Estimates for ideal, clean interfaces

| Compound | Theory | Remark | Result |
|---|---|---|---|
| SnS (100) on top of ZnF2 (110) | ML-predicted r²SCAN+rVV10 | - | separation work 0.43 J/m^2 |
| P21/m TaSe3(10-1) on Cmm2 V2MoO8(010) | ML-predicted r²SCAN+rVV10 | this method failed a lab check: work of separation | separation work 0.24 J/m^2 |
| CuS2 (100) on top of LaS (100) | ML-predicted r²SCAN+rVV10 | - | separation work 2.18 J/m^2 |
| VN (100) on top of RbLuO2 (0001) | ML-predicted r²SCAN+rVV10 | this method failed a lab check: work of separation | separation work 0.35 J/m^2 |
| Ru7B3 (10-10) on top of rhombohedral Ga2O3 (01-12) | ML-predicted r²SCAN+rVV10 | this method failed a lab check: work of separation | separation work 1.94 J/m^2 |
| SrNbO3 (101) on top of TiAlN2 (110) [rock salt (100)] | ML-predicted r²SCAN+rVV10 | - | separation work 3.49 J/m^2 |
| Zn (0001)/molybdenum disilicide-structured MoSi2 (101) | ML-predicted r²SCAN+rVV10 | this method has passed no lab check, and failed one on pairs that react | ideal work of separation (W_sep) 1.91 J/m^2 |
| ZrIr3 (100) on top of CsH (100) | ML-predicted r²SCAN+rVV10 | this method failed a lab check: work of separation | separation work 1.81 J/m^2 |
| SmRh (100) on top of NbAs (101) | ML-predicted r²SCAN+rVV10 | - | separation work 3.65 J/m^2 |
| Tc (0001) on top of TiSi (210) | ML-predicted r²SCAN+rVV10 | - | separation work 4.24 J/m^2 |
| Im-3m Nb(110) on Cmcm FeAl6(001) | ML-predicted r²SCAN+rVV10 | - | separation work 3.82 J/m^2 |
| MgCu2 (100) on top of NbP (001) | ML-predicted r²SCAN+rVV10 | - | separation work 3.58 J/m^2 |
| R-3m LiPb(10-11) on Pnma Sr2Ge(001) | ML-predicted r²SCAN+rVV10 | this method failed a lab check: work of separation | separation work 0.99 J/m^2 |
| P6/mmm ThNi2(10-11) on Fm-3m NaCl(110) | ML-predicted r²SCAN+rVV10 | this method failed a lab check: work of separation | separation work 0.66 J/m^2 |
| I4/mcm Ta2Si(101) on Pnma Co2Si(001) | ML-predicted r²SCAN+rVV10 | - | separation work 4.49 J/m^2 |
| C2/m TaSb2(20-1) on P-3m1 TiSe2(0001) | ML-predicted r²SCAN+rVV10 | - | separation work 0.38 J/m^2 |
| PdHg (101) on top of SrAs (10-10) | ML-predicted r²SCAN+rVV10 | this method failed a lab check: work of separation | separation work 1.44 J/m^2 |
| Ta (110) on top of Ti3Se4 (10-10) | ML-predicted r²SCAN+rVV10 | - | separation work 2.19 J/m^2 |
| LaPt2 (111) on top of Rh (111) | ML-predicted r²SCAN+rVV10 | - | separation work 3.83 J/m^2 |
| ScGe2 (010) on top of HfS3 (001) | ML-predicted r²SCAN+rVV10 | this method failed a lab check: work of separation | separation work 1.92 J/m^2 |
| Co (0001)/FeSi-structured RhSi (001) | ML-predicted r²SCAN+rVV10 | this method has passed no lab check, and failed one on pairs that react | ideal work of separation (W_sep) 3.45 J/m^2 |
| CoPt (001) on top of InTe (100) | ML-predicted r²SCAN+rVV10 | - | separation work 2.38 J/m^2 |
| NaN3 (01-12) on top of LiOH (001) | ML-predicted r²SCAN+rVV10 | - | separation work 0.24 J/m^2 |
| Cu (111) on top of Sr3V2O8 (0001) | ML-predicted r²SCAN+rVV10 | this method failed a lab check: work of separation | separation work 0.63 J/m^2 |